Machine-learning estimates, not calculations

Q: What does estimated HSE06 give for a Li_i interstitial next to interstitial nitrogen in monoclinic HfO2 (remark: shallow levels aren't counted)?
A: The 0/-2 level relative to the VBM is 3.43 eV.